Surrogate-model predictions

Within ML-predicted r2SCAN+rVV10, F-43m CdSe(111)A on R-3m Sb2Te2Se(0001) is found to have a W_sep of 0.27 J m-2.
Within ML-predicted r2SCAN+rVV10, the PtGe2 (010)/NdGa2 (10-12) interface is found to have a W_sep of 2.24 J m-2.
Within ML-predicted r2SCAN+rVV10, the TaO2 (110)/Rb2SnCl6 (100) interface (remark: this method failed a lab check: work of separation) is found to have a W_sep of 0.74 J m-2.
the MoB (001)/BaAg2 (011) interface was studied in ML-predicted r2SCAN+rVV10, where its W_sep equals 1.82 J m-2.
Within ML-predicted r2SCAN+rVV10, the As (0001)/CaMoO4 (112) interface (remark: this method failed a lab check: work of separation) is found to have a W_sep of 0.37 J m-2.
the WC (10-10)/Cu3Al (001) interface was studied in ML-predicted r2SCAN+rVV10, where its W_sep equals 3.15 J m-2.
I41md TaAs(103) on Pnma Cr3C(001) was studied in ML-predicted r2SCAN+rVV10, where its W_sep equals 4.11 J m-2.
the PdAs2 (100)/MgS (100) interface was studied in ML-predicted r2SCAN+rVV10 (remark: this method failed a lab check: work of separation), where its W_sep equals 0.42 J m-2.